crystal & space group & system & method & remark & result \\
\hline
Zr$_2$NbPd & No. 123 & (113) slab & ML-r2SCAN meta-GGA & - & surface energy γ 1.91 J/m² \\
PbZr$_x$Sn$_{1-x}$O$_3$ (x = 0.25)/YFeO$_3$ (substrate: KNbO$_3$(001)) & - & - & an ML model of a dielectric-dependent hybrid + SOC & this method failed a lab check & ΔE$_v$ (PbZr$_{0.25}$Sn$_{0.75}$O$_3$ relative to YFeO$_3$) 0.51 eV \\